* P-3m1 TiSe2(0001) grown on P4/nmm SnO(001): ML-r²SCAN+rVV10 (remark: this method failed a lab check) work of separation 0.4 J/m²
* P-6m2 WC(10-11) grown on Pnma CaMnO3(001): ML-r²SCAN+rVV10 (remark: this method failed a lab check) work of separation 3.8 J/m²
* I4/mmm KrF2(101) grown on Pnma IrSi(010): ML-r²SCAN+rVV10 (remark: this method failed a lab check) work of separation 3.7 J/m²
* Fm-3m TiN(100) on Pnma SnSe(100): ML-r²SCAN+rVV10 (remark: this method failed a lab check) work of separation 0.6 J/m²
* F-43m AlP(100) grown on P6_3mc MgTe(10-10): ML-r²SCAN+rVV10 (remark: this method failed a lab check) work of separation 1.0 J/m²
* R-3m Ti5Al2C3(0001) grown on Pnma GeSe(100): ML-r²SCAN+rVV10 (remark: this method failed a lab check) work of separation 3.1 J/m²
* P-3m1 AgScSe2(10-10) grown on P4/nmm ZrSiS(001): ML-r²SCAN+rVV10 (remark: this method failed a lab check) work of separation 0.4 J/m²
* Fddd TiGe2(111) on Pa-3 FeS2(100): ML-r²SCAN+rVV10 (remark: this method failed a lab check) work of separation 1.2 J/m²
* P-1 Te3SeO8(001) grown on P6_3/mmc Ti2AlN(0001): ML-r²SCAN+rVV10 (remark: this method failed a lab check) work of separation 5.3 J/m²
* P-3m1 Hf2N2S(0001) grown on P6_3/mmc MoSe2(0001): ML-r²SCAN+rVV10 (remark: this method failed a lab check) work of separation 0.4 J/m²
* Fm-3m LaSe(100) grown on Im-3m W(110), coincidence cell 4: ML-r²SCAN+rVV10 (remark: this method failed a lab check) work of separation 2.1 J/m²
* P6_3/mmc Sr(0001) grown on Pm-3m SrMg(111), coincidence cell 3: ML-r²SCAN+rVV10 (remark: this method failed a lab check) work of separation 1.0 J/m²